Task: estimate the ML-DFT (r2SCAN) result for tetragonal Ba$_{2}$CaPtSr (space group #123).
Answer: resistivity at 300 K 37.1 μΩ cm

Q: What does ML-DFT (r2SCAN) give for tetragonal Au$_{4}$Ca$_{2}$PtZn$_{3}$ (space group #115)?
A: The predicted band gap is 0.00 eV.

Task: estimate the ML-DFT (r2SCAN) result for orthorhombic EuF$_{8}$Na$_{2}$Sr (space group #63).
Answer: bulk modulus 58 GPa

Q: What does ML-r²SCAN+rVV10 give for cubic palladium diantimonide (111) deposited on cubic bismuth orthosilicate (100), fit 4 (remark: this method failed a lab check)?
A: The work of separation is 0.90 J/m².

Task: estimate the ML-r²SCAN+rVV10 result for an antimony (0001)/Al-ended Ti$_{2}$AlN (0001) stack (remark: this method failed a lab check).
Answer: work of separation 0.83 J/m²

Q: What does ML-r²SCAN+U give for cubic MnO$_{6}$Sr$_{2}$Zr (space group #225) (remark: without LO-TO splitting)?
A: The highest zone-center phonon frequency is 835 cm⁻¹.

Task: estimate the ML-HSE06, on the structure from r²SCAN+U result for ZnMnSi2O6 (space group P21/c).
Answer: electronic permittivity 2.94

Q: What does ML-hybrid DFT (HSE06) give for NaPrS₂O₈ (space group C2/c, No. 15) (remark: 4f levels left out)?
A: The predicted band gap is 7.48 eV.

Task: estimate the ML-DFT (r2SCAN) result for triclinic Ba$_{2}$Ga$_{2}$La$_{4}$NiO$_{13}$ (space group #2).
Answer: electronic permittivity by r2SCAN 5.90

Q: What does ML-r²SCAN with HSE06's shift give for glassy silicon hafnium oxynitride (Si$_{0.74}$Hf$_{0.26}$O$_{0.706}$N$_{0.863}$) (remark: a learned potential made the glass; this method failed a lab check)?
A: The predicted Tauc gap is 4.06 eV.

Q: What does ML-r²SCAN+rVV10 give for monoclinic BeFGaO$_{3}$Sn (space group #12)?
A: The formation energy is -2.32 eV per atom.

Task: estimate the ML-r²SCAN+rVV10 result for cubic IrLiMgPd (space group #216).
Answer: bulk modulus 135 GPa